Machine-learning estimates, not calculations

compound & theory & remark & ideal work of separation (W_sep) [J m⁻²] \\
\hline
cubic CsBr(110) with a rhombohedral ZnTiO3(10-14) overlayer & ML-estimated r2SCAN+rVV10 & - & 0.38 \\
Fd-3m Ti2C(111) on P63/mmc Cr2AlC(0001) & ML-estimated r2SCAN+rVV10 & - & 5.48 \\
monoclinic Cu2GeS3(010) with a cuprite Cu2O(110) overlayer & ML-estimated r2SCAN+rVV10 & - & 1.22 \\
Fm-3m Ir(111) on Pnma SnS(100) & ML-estimated r2SCAN+rVV10 & this method failed a lab check: work of separation & 1.74 \\
orthorhombic BaCO3(100) with an α-B6O(10-11) overlayer & ML-estimated r2SCAN+rVV10 & - & 1.61 \\
Fd-3m LiGa(110) on I41/amd HfSiO4(100) & ML-estimated r2SCAN+rVV10 & this method failed a lab check: work of separation & 1.12 \\
413 MAX phase AlTi4N3(0001) with an orthorhombic TiGe2(001) overlayer & ML-estimated r2SCAN+rVV10 & - & 4.83 \\
orthorhombic CaSO4(001) with a tetragonal AgGaSe2(103) overlayer & ML-estimated r2SCAN+rVV10 & - & 0.29 \\
cubic TiW(100) [bcc (100)] with a cubic LaNi2(100) overlayer & ML-estimated r2SCAN+rVV10 & - & 3.58 \\
Fd-3m ZnAl2S4(110) on Fd-3m C(110) & ML-estimated r2SCAN+rVV10 & - & 1.17 \\
orthorhombic Si2N2O(100) with a hexagonal NbN(10-10) overlayer & ML-estimated r2SCAN+rVV10 & this method failed a lab check: work of separation & 1.3 \\
rhombohedral KHoS2(10-14) with a CrSi2-type NbGe2(10-10) overlayer & ML-estimated r2SCAN+rVV10 & this method failed a lab check: work of separation & 1.11 \\
tetragonal NbTe4(100) with a hexagonal Hf5Ge3(10-11) overlayer & ML-estimated r2SCAN+rVV10 & - & 2.03 \\
orthorhombic Mo2C(111) with a W5Si3-type V5Si3(101) overlayer & ML-estimated r2SCAN+rVV10 & - & 4.96 \\
P42/mnm V8N(100) on P21/m TaSe3(001) & ML-estimated r2SCAN+rVV10 & - & 3.12 \\
tetragonal LaOBr(001) with a cubic RbCl(100) overlayer & ML-estimated r2SCAN+rVV10 & - & 0.15 \\
Cu3Au-type VIr3(100) with a cubic FeNi3(100) overlayer & ML-estimated r2SCAN+rVV10 & - & 5.87 \\
rhombohedral Ga2O3(10-11) with a tetragonal LuVO4(110) overlayer & ML-estimated r2SCAN+rVV10 & - & 1.11 \\
monoclinic PbTi3O7(001) with an orthorhombic Ca3GeO(110) overlayer & ML-estimated r2SCAN+rVV10 & - & 1.83 \\
orthorhombic AuSn4(010) with a cubic TaN(100) overlayer & ML-estimated r2SCAN+rVV10 & - & 1.11 \\
cubic GeTe(111) with a NaCl-type InTe(100) overlayer & ML-estimated r2SCAN+rVV10 & this method failed a lab check: work of separation & 0.49 \\
tetragonal MgH2(100) with a monoclinic HgCdO2(11-1) overlayer & ML-estimated r2SCAN+rVV10 & - & 0.95 \\
P4/mmm PdHg(101) on R-3c TeO3(10-11) & ML-estimated r2SCAN+rVV10 & this method failed a lab check: work of separation & 1.56 \\
α-NaFeO2-type KBiS2(11-20) with a high-temperature BaGeO3(001) overlayer & ML-estimated r2SCAN+rVV10 & - & 0.45 \\